Machine-learning estimates, not calculations

Crystal & Symmetry & System & Functional & Result \\
\hline
cubic GaAs & - & Mo atom occupying a Ga site next to interstitial H & estimated HSE06 & binding energy of the neutral pair 1.38 eV \\
anatase TiO2 & I41/amd & Be_Ti-Ga_O pair & ML-HSE06 & Fermi-level-dependent binding energy at the conduction band's bottom 0.54 eV \\